Machine-learning estimates, not calculations

[ML-r2SCAN+rVV10] I4/m Ta4N5(001) on Fd-3m LiGa(100): work per unit area to separate the interface into two free surfaces = 1.8 J/m2
[ML-r2SCAN+rVV10] SiO2 (100) (I-42d) with an YCu5 (10-10) overlayer (remark: this method failed a lab check: work of separation): work per unit area to separate the interface into two free surfaces = 2.86 J/m2
[ML-r2SCAN+rVV10] TiB (101) with a Ga (001) overlayer: work per unit area to separate the interface into two free surfaces = 3.43 J/m2
[ML-r2SCAN+rVV10] MnPd (110) with a ThIr5 (0001) overlayer: work per unit area to separate the interface into two free surfaces = 4.35 J/m2
[ML-r2SCAN+rVV10] Nb3Au (100) with a CuMnAs (100) overlayer: work per unit area to separate the interface into two free surfaces = 3.04 J/m2
[ML-r2SCAN+rVV10] MoGe2 (001) with a Rh2P (111) overlayer: work per unit area to separate the interface into two free surfaces = 2.94 J/m2
[ML-r2SCAN+rVV10] GaO2H (100) with an InS (010) overlayer: work per unit area to separate the interface into two free surfaces = 0.73 J/m2
[ML-r2SCAN+rVV10] Fd-3m LaMg2(111) on 4H SiC(0001)B (remark: this method failed a lab check: work of separation): work per unit area to separate the interface into two free surfaces = 3.79 J/m2